# ML estimates for materials that may not exist (not first-principles results)

Task: estimate the ML model of a learned potential result for non-crystalline SiTaTiOxNy (Si:Ta:Ti = 71:24:5, O:N = 90:10).
Answer: ρ 3.52 g/cm³